Estimates for ideal, clean interfaces

Q: What does surrogate r²SCAN+rVV10 give for PtSi (100) deposited on SrSn (001)?
A: The interface separation energy is 1.96 J/m2.

Q: What does surrogate r²SCAN+rVV10 give for ZrGe (001) deposited on LaOF (101) (remark: this method failed a lab check: work of separation)?
A: The interface separation energy is 1.62 J/m2.

Task: estimate the surrogate r²SCAN+rVV10 result for Nb3Te4 (10-10) deposited on ScGe (010).
Answer: interface separation energy 1.25 J/m2

Task: estimate the surrogate r²SCAN+rVV10 result for P63/mmc V2GaC(0001) on Imma MgB7(001) (remark: this method failed a lab check: work of separation).
Answer: interface separation energy 3.87 J/m2

Q: What does surrogate r²SCAN+rVV10 give for AuZn (110) deposited on CaCN2 (01-12) (remark: this method failed a lab check: work of separation)?
A: The interface separation energy is 0.69 J/m2.

Q: What does surrogate r²SCAN+rVV10 give for IrGe (011) deposited on SrHg (100)?
A: The interface separation energy is 2.3 J/m2.

Q: What does surrogate r²SCAN+rVV10 give for C2/m TaTe2(20-1) on P-62m Pd2Si(0001)?
A: The interface separation energy is 1.27 J/m2.

Q: What does surrogate r²SCAN+rVV10 give for the ZrO2 (001) (baddeleyite type)–Sc (0001) interface (remark: this method failed a lab check: a work of adhesion's change between two substrates)?
A: The work of interfacial separation per unit area is 2.68 J/m2.

Task: estimate the surrogate r²SCAN+rVV10 result for Ac (111) deposited on Zr2Se (100).
Answer: interface separation energy 1.68 J/m2

Q: What does surrogate r²SCAN+rVV10 give for TiSi2 (010) [Cmcm] deposited on Li (111)?
A: The interface separation energy is 2.29 J/m2.

Q: What does surrogate r²SCAN+rVV10 give for BaAu2O4 (110) deposited on SiO2 (101) [I-42d]?
A: The interface separation energy is 2.4 J/m2.

Task: estimate the surrogate r²SCAN+rVV10 result for hexagonal C (0001) deposited on Nb3Ge (111).
Answer: interface separation energy 0.94 J/m2